compound & space group & system & functional & result \\
\hline
Ga4InNiY & P4/mmm, No. 123 & - & ML-r²SCAN & C44 42.8 GPa \\
LiIn2AsTeSe & P-4m2 & - & ML-r2SCAN+rVV10 & predicted minimum vertical band gap in the presence of SOC 0.81 eV \\
V2HfS2 & C2, No. 5 & - & ML-r²SCAN & magnetic moment 0.001 μB/atom \\
Ga4Al16SiSe & P2, No. 3 & - & ML-r²SCAN & C33 114 GPa \\
Sr2CN2F2 & P-3m1, No. 164 & - & ML-r2SCAN + spin-orbit coupling & α (VB spin splitting) 0.0000 eV Å \\
C12H16N6O20Zn & P-1, No. 2 & - & ML-r2SCAN+rVV10 & E(VB) − E(VB−1) 0.088 eV \\
SrW2Ga2Al & Cmcm & - & ML-r²SCAN & reflectivity at 550 nm 49.4 % \\
Y4MgCu & F-43m & - & ML-r²SCAN & Young modulus 55 GPa \\
Ti2Si2TcMoRh4 & I-4, No. 82 & - & ML-r²SCAN & minimum plasma frequency 2.06 eV \\
Mg2BaSi3O9 & P-1, No. 2 & - & ML-r²SCAN & electron polaron stabilization energy 156 meV \\
RhZn2OF5 & Pmn21, No. 31 & - & ML-HSE06 & predicted direct band gap 3.55 eV \\
AlInB2O6 & C2, No. 5 & at a temperature of 300 K & ML-r2SCAN+U & ω at 90% κph accumulation 212 1/cm \\
MgSi2Se5 & C2221 & - & ML-r2SCAN+rVV10 shifted to the HSE06 gap & photon energy at which the direct absorption coefficient reaches 1 μm⁻¹ 3.30 eV \\
PaTiAlO6 & P42nm, No. 102 & - & ML-r²SCAN & predicted aV (lowest direct gap) -2.58 eV \\
(001)-oriented CdMg2O3 surface & Pnma, No. 62 & from the bulk band edges & ML-r²SCAN & electron affinity 2.91 eV \\
InPd2Mg6 & Immm, No. 71 & - & ML-r²SCAN & spectral width of the hyperbolic regime 0.000 eV \\